Estimates for ideal, clean interfaces

| formula | functional | remark | work of separation W_sep [J m⁻²] |
|---|---|---|---|
| LiC(101) on Sr2TiO4(001) | ML-estimated r²SCAN+rVV10 | - | 1.11 |
| Al(111) on SrGa4(101) | ML-estimated r²SCAN+rVV10 | - | 1.5 |
| SrV2O6(100) on SnSb2Te4(0001) | ML-estimated r²SCAN+rVV10 | - | 0.24 |
| Ti(0001)/Ta2C(01−12) | ML-estimated r²SCAN+rVV10 | this method has passed no lab check, and failed one on pairs that react | 4.39 |
| Pm-3m NbO(100) on Im-3m Ir3Ge7(100) | ML-estimated r²SCAN+rVV10 | - | 3.63 |
| Fm-3m Co2MnAl(100) on Pm-3m TlCl(110) | ML-estimated r²SCAN+rVV10 | this method failed a lab check: work of separation | 1.03 |
| NbGa3(001) on Bi2Al4O9(010) | ML-estimated r²SCAN+rVV10 | this method failed a lab check: work of separation | 0.53 |
| ScAl3(110) on Ba3V2O8(0001) | ML-estimated r²SCAN+rVV10 | this method failed a lab check: work of separation | 0.69 |
| Im-3m Ta(100) on C2/m Ni3Sn4(100) | ML-estimated r²SCAN+rVV10 | - | 4.11 |
| NiAl(110) on BaNb7O9(001) | ML-estimated r²SCAN+rVV10 | - | 1.4 |
| NaInSe2(10-14) on cubic SrZrO3(100) | ML-estimated r²SCAN+rVV10 | - | 1.2 |
| I41/amd Sn(110) on P63/mmc WSe2(0001) | ML-estimated r²SCAN+rVV10 | this method failed a lab check: work of separation | 0.36 |
| Ir3Si(101) on SrMg2As2(10-11) | ML-estimated r²SCAN+rVV10 | this method failed a lab check: work of separation | 1.66 |
| HfSiS(001) on Nb3Sn(100) | ML-estimated r²SCAN+rVV10 | - | 1.52 |
| TaB2(0001) on NbAs(101) | ML-estimated r²SCAN+rVV10 | - | 4.21 |
| Cd(10-10) on YSe(100) | ML-estimated r²SCAN+rVV10 | - | 1.03 |